Rough figures, taken from calculations and perturbed at random

α-Al2O3, Ca on Al's site next to F on O's site; approximate HSE06; thermodynamic 0/-2 level above the valence band: 7.74 eV
monoclinic HfO2, Sn on Hf's site next to interstitial O; approximate HSE06; complex binding energy, Sn_Hf(0) + O_i(+2) → Sn_Hf–O_i(+2): 0.04 eV
silicon, Si vacancy beside a Ge_Si substitution; approximate HSE06; neutral binding energy: 0.16 eV
4H-SiC (space group P63mc), Ti on Si's site; approximate HSE06; 0/-1 ionization level above the VBM: 3.39 eV